Crystal	Symmetry	Functional	Reflectance (450 nm) [%]
NiCo₂Ge₂	I4/mmm	ML-r2SCAN	42
CeZn2Al2	I4/mmm	ML-r2SCAN	55
La2Y2Sc3Si4Pt5Rh3	P-4m2	ML-r2SCAN	46
Ba6Zn7Si20Pd4	Pm-3m	ML-r2SCAN	51
AlFe₇B₃Pt₃	P6₃mc	ML-r2SCAN	51
ordered In₀.₅Al₀.₅W₃	Cmmm	ML-r2SCAN	53
Ca₂As₄Ga₃Bi	C2/m	ML-r2SCAN	45
La₂YZnCu₅Ag₃	C222	ML-r2SCAN	48
TiMo₂NiY₄	P3̄m1	ML-r2SCAN	52
La₂Rh₃IrGe₄	P4̄m2	ML-r2SCAN	44
Mg₈CuAu₂	C2/m	ML-r2SCAN	79
Y11IrSe7	Cmme	ML-r2SCAN	28